# Estimates from a network trained on simulations for known or invented materials (not calculations)

crystal; symmetry; theory; plasma frequency [eV]
Nb2CuTe4Mo3; I4/mmm; ML-r²SCAN; 2.58